Surrogate-model predictions

- hexagonal GaN, Be_i–Re_Ga pair: ML-estimated HSE06 (remark: shallow levels aren't counted) E(+3/+4) - E_VBM 0.62 eV
- HfO2 (space group Pca21), B on Hf's site next to interstitial Ni: ML-HSE06 (remark: shallow levels aren't counted) E(+1/+3) - E_VBM 1.5 eV
- diamond cubic Si (space group Fd-3m), vanadium in an interstitial position complexed with potassium in an interstitial position: estimated HSE06 (remark: shallow levels aren't counted) E(+1/+2) - E_VBM 0.6 eV
- 4H-SiC (space group P6_3mc), Re_Si–N_Si pair: ML-HSE06 (remark: shallow levels aren't counted) E(0/+1) - E_VBM 1.6 eV
- wurtzite AlN, Na_Al–I_N pair: ML-estimated HSE06 (remark: shallow levels aren't counted) E(-2/0) - E_VBM 5.28 eV
- zircon-type HfSiO4, Mn_Si–Al_Hf pair: ML-predicted HSE06 (remark: shallow levels aren't counted) E(0/+1) - E_VBM 0.96 eV
- monoclinic ZrO2, Si_Zr–Ge_Zr pair: ML-predicted HSE06 (remark: shallow levels aren't counted) E(-2/0) - E_VBM 3.73 eV
- tetragonal rutile SnO2, Nb_Sn–Fe_Sn pair: ML-estimated HSE06 (remark: shallow levels aren't counted) E(+1/+2) - E_VBM 0.57 eV